BaSnO3–Y0.5La0.5ScO3 heterointerface on a (001) PbTiO3 substrate
functional: an ML model of a dielectric-dependent hybrid + spin-orbit coupling
remark: this method failed a lab check
VBO (BaSnO3 − La0.5Y0.5ScO3): -0.8 eV

W5Hf3N [P63/mcm]
functional: ML-r²SCAN
formation energy: -0.4 eV/atom